Estimates, from a fitted model

Columns: ML-estimated band gap [eV]; ML-estimated T_m [kelvin]; ML-estimated compression modulus [GPa]; ML-estimated Debye temperature [kelvin]
KEuGeSe₄ is 1.4, 1100, 24.3, 164
La₀.₇₅Yb₀.₂₅H₃ is 1.6, 1200, 61, 369
Sc₃BWO₉ is 4.1, 1900, 156, 509
Ba₂Sr₀.₀₆La₀.₉₄YO₅ is 4.8, 2100, 94, 339
Sn0.02TePb0.98 is 0.27, 1200, 41.2, 170
K₂Cu₀.₁Pd₀.₉Cl₄ is 1.7, 730, 14.6, 188
AgTa(AsO₄)₂ is 3.3, 1200, 55, 306
CuP₀.₆V₁.₄Br₂O₁₁ is 2.1, 680, 30.7, 294
Hg3Tb2(SeI4)2 is 2.2, 850, 18.0, 110
Cu₂Sn₀.₄Si₀.₆S₃ is 1.7, 1200, 80, 317
Rb₂SnHgSe₄ is 2.1, 960, 18.8, 143
Mg₂IN is 3.3, 1400, 66, 335
Gd2CoO4 is 3.2, 2100, 144, 386
Zn₃Cu₇P₇H₃O₂₉ is 3.1, 1200, 83, 446
RbInCr₄O₈ is 2.5, 2200, 165, 478
K₀.₁₅Na₀.₃₅GePb₁.₇₅Se₄ is 1.4, 930, 28.7, 161
CeTlSe₆P₂ is 1.7, 1100, 29.1, 164
AgCdInSe3 is 1.5, 1200, 47.2, 168
Ge₀.₁Pb₀.₉₂Se₀.₉S₀.₀₈ is 0.29, 1200, 48.8, 171
N₂NiSn is 1.1, 1500, 157, 474
Cd4As2I2.25Br0.75 is 1.9, 950, 31.1, 152
Mg₂GaBiSe₅ is 1.7, 1100, 43.3, 223
In₀.₄Ga₀.₆As₀.₇₄P₀.₂₆ is 1.3, 1200, 71, 303
InSb₀.₉₄Bi₀.₀₆ is 0.15, 760, 47.7, 201